Machine-learning estimates for materials that may not exist (not first-principles results):

Mg2Cu3In (space group P63/mmc) / ML-DFT-r2SCAN / elastic constant (C13): 51 GPa
MgPd12Au3 (space group P4/mmm) / ML-DFT-r2SCAN / elastic constant (C11): 208 GPa